According to an ML model of the study of adsorption in HSE06 (starting from r2SCAN's structures), the (10-10) Ti2Co3Al surface (P63/mmc, No. 194) has an adsorption energy of CO by HSE06 of -2.7 eV.

According to ML-RPBE, the (110) Ag2InBS4 surface (I-4, No. 82) has an adsorption energy of C by RPBE of 3.9 eV.